Learned estimates of DFT results (not first-principles results)

Bi₂NiTe₆ (Pnnm)
functional: ML-r2SCAN+U
remark: without LO-TO splitting
ω_max(Γ): 197 1/cm

BaY2S4 (Imma)
functional: ML-r2SCAN+rVV10
remark: without LO-TO splitting
ω_max(Γ): 331 1/cm

lithium thiophosphate (Li₃PS₄) (P4̄3n)
functional: ML-r²SCAN
remark: without LO-TO splitting
ω_max(Γ): 545 1/cm

RhOF (P3m1)
functional: ML-r2SCAN+rVV10
remark: without LO-TO splitting
ω_max(Γ): 606 1/cm

La₄Y₈Ge₃Sb₆Te₃ (P1̄)
functional: ML-r²SCAN
remark: without LO-TO splitting
ω_max(Γ): 192 1/cm

K6MgBr8 (Fm-3m)
functional: ML-r²SCAN
remark: without LO-TO splitting
ω_max(Γ): 209 1/cm

BaSrZnSi₂O₇ (P4₁)
functional: ML-PBE0
remark: without LO-TO splitting
ω_max(Γ): 1047 1/cm

CaNbAsO₆ (P312)
functional: ML-r²SCAN
remark: without LO-TO splitting
ω_max(Γ): 733 1/cm

K3Li6As3S4O8 (Pmn21)
functional: ML-r²SCAN
remark: without LO-TO splitting
ω_max(Γ): 913 1/cm

CdPbO₂ (Pna2₁)
functional: ML-r²SCAN
remark: without LO-TO splitting
ω_max(Γ): 542 1/cm

Tl2Sr3Cl8 (C2/m)
functional: ML-r2SCAN+rVV10
remark: without LO-TO splitting
ω_max(Γ): 219 1/cm

Sr₃CeTiWO₁₀ (P2₁/c)
functional: ML-r²SCAN
remark: without LO-TO splitting
ω_max(Γ): 842 1/cm

K3SrAl3MoO10 (P-1)
functional: ML-r²SCAN
remark: without LO-TO splitting
ω_max(Γ): 957 1/cm

Sc2Ni(Sr2P2O7)2·2H2O (P-1)
functional: ML-r2SCAN+U+rVV10
remark: without LO-TO splitting
ω_max(Γ): 3115 1/cm

Er₃Cr₃As₄Ir₂O₁₈ (P1̄)
functional: ML-r2SCAN+U
remark: without LO-TO splitting
ω_max(Γ): 835 1/cm

Yb₂Hf₂O₅Se₂ (I4/mmm)
functional: ML-r²SCAN
remark: without LO-TO splitting
ω_max(Γ): 840 1/cm